Properties predicted by machine learning for possibly hypothetical materials.

With ML-r2SCAN, we obtain for Sr$_{3}$Li$_{4}$Si$_{2}$H$_{5}$C$_{4}$N$_{9}$ (space group Cm) (remark: without LO-TO splitting) a highest Γ-point phonon frequency of 3068 cm-1.
With ML-r2SCAN, we obtain for Na$_{2}$HfWN$_{4}$ (space group C2) (remark: without LO-TO splitting) a highest Γ-point phonon frequency of 889 cm-1.
With ML-r2SCAN, we obtain for NASICON-type NaSn$_{2}$(PO$_{4}$)$_{3}$ (space group R$\bar{3}$) (remark: without LO-TO splitting) a highest Γ-point phonon frequency of 1228 cm-1.
Calculations on Sr$_{3}$Ga$_{2}$O$_{6}$ (space group R$\bar{3}$c) with ML-r2SCAN (remark: without LO-TO splitting) yield a highest Γ-point phonon frequency of 720 cm-1.
Calculations on LiICl (space group Fmm2) with ML-HSEsol (remark: without LO-TO splitting) yield a highest Γ-point phonon frequency of 302 cm-1.
Calculations on Tl$_{2}$SiTe$_{3}$ (space group P2$_{1}$/c) with ML-r²SCAN+rVV10 (remark: without LO-TO splitting) yield a highest Γ-point phonon frequency of 395 cm-1.
With ML-r²SCANh, we obtain for NaBiSi2O2F8 (space group C2) (remark: without LO-TO splitting) a highest Γ-point phonon frequency of 1005 cm-1.
With ML-r²SCAN+rVV10, we obtain for Ag$_{2}$MgSiS$_{4}$ (space group Pc) (remark: without LO-TO splitting) a highest Γ-point phonon frequency of 507 cm-1.